# Learned estimates of DFT results for known or invented materials (not simulated directly)

Calculations on amorphous Al0.64Si0.36OxNy (N/(N+O) = 0.35) with ML-r²SCAN (remark: a learned potential made the glass) yield a formation energy of -2.3 eV/atom.
Calculations on amorphous Si0.75La0.25OxNy (N/(N+O) = 0.13) with ML-r²SCAN (remark: a learned potential made the glass) yield a formation energy of -2.8 eV/atom.
With ML-r²SCAN+D3, we obtain for amorphous As24S61Si15 (remark: a learned potential made the glass) a formation energy of -0.3 eV/atom.
Calculations on amorphous Si0.55Y0.29Mg0.16O1.695 with ML-r²SCAN (remark: a learned potential made the glass) yield a formation energy of -3.2 eV/atom.
Calculations on amorphous As29Ge4Se56S11 with ML-r²SCAN+D3 (remark: a learned potential made the glass) yield a formation energy of 0.0 eV/atom.
Calculations on amorphous Ta0.57Si0.43O2.285 with ML-r²SCAN (remark: a learned potential made the glass) yield a formation energy of -2.9 eV/atom.
With ML-r²SCAN+D3, we obtain for amorphous Ga15S68Te17 (remark: a learned potential made the glass) a formation energy of -0.2 eV/atom.
Calculations on amorphous Ge25Se28Si14Te33 with ML-r²SCAN+D3 (remark: a learned potential made the glass) yield a formation energy of -0.1 eV/atom.
Calculations on amorphous Sb22Se69Te9 with ML-r²SCAN+D3 (remark: a learned potential made the glass) yield a formation energy of 0.0 eV/atom.
With ML-r²SCAN, we obtain for amorphous Si0.51Al0.3Mg0.19O1.66 (remark: a learned potential made the glass) a formation energy of -3.0 eV/atom.
Calculations on amorphous Si27Se35Ga38 with ML-r²SCAN+D3 (remark: a learned potential made the glass) yield a formation energy of -0.4 eV/atom.
Calculations on amorphous Si0.67La0.33OxNy (N/(N+O) = 0.08) with ML-r²SCAN (remark: a learned potential made the glass) yield a formation energy of -3.0 eV/atom.